In₆Ga₂SeS₇ (space group P1)
functional: ML-r2SCAN+rVV10
estimated band gap: 1.72 eV

Y₇Ir₆(101̄4) surface (space group R3̄m)
functional: ML-RPBE
adsorption energy of N by RPBE: -1.39 eV

Na₄Li₈Sc₃Sb₃O₁₈ (space group C2), neutral O vacancy (VO), O-rich
functional: ML-r²SCAN
defect formation energy: 4.01 eV

YRhSn₃P(001) surface (space group I4/mmm)
functional: ML-r²SCAN
surface energy: 0.50 J/m²

interface of β-Al₁.₅In₀.₅O₃ with β-Al₁.₂₅Ga₀.₇₅O₃ on a (010) β-Al₀.₇₅Ga₁.₂₅O₃ substrate
functional: an ML model of a dielectric-dependent hybrid with spin–orbit coupling
remark: this method failed a lab check
hole barrier from the first layer into the second: -0.15 eV

film of tetragonal Ba₃In₂O₆(001) on tetragonal CaO₂(001)
functional: ML-r2SCAN+rVV10 with HSE06 band edges
valence offset (film less substrate): 0.87 eV

amorphous Mg63Ca21Ti16 oxide
functional: ML-r²SCAN
remark: a learned potential made the glass
formation energy: -2.93 eV/atom

CaAg on ZnSe(001)
functional: ML-r2SCAN with HSE06 band edges
remark: this method failed a lab check
electron barrier: 0.20 eV

interface of InSb with In₀.₈₇₅Al₀.₁₂₅As on a (001) In₀.₄₇₅Al₀.₅₂₅As substrate
functional: ML-HSE06 with spin–orbit coupling
remark: this method failed a lab check
hole barrier from the first layer into the second: 1.17 eV

Fm-3m CoSi2(110) on I4/mcm BaTe2(100)
functional: ML-r2SCAN+rVV10 with HSE06 band edges
remark: this method failed a lab check
electron barrier: 1.09 eV

SiSc₃(100) surface (space group I4/mmm)
functional: ML-r²SCAN
surface energy: 1.26 J/m²

a-Si-Al-H (16 at.% Al and 16 at.% H, balance Si, mass density 2.447 g cm⁻³)
functional: ML-r2SCAN+rVV10
remark: a learned potential made the glass
Young's modulus: 117 GPa